Surrogate-model predictions

compound, theory, remark, work of separation [J/m²]
YPd3(111) (Pm-3m) deposited on SnO2(101) (P42/mnm), surrogate r2SCAN+rVV10, this method failed a lab check: work of separation, 2.3
NbGa3(001) (I4/mmm) deposited on ZnGa2Se4(100) (I-4), surrogate r2SCAN+rVV10, this method failed a lab check: work of separation, 1.2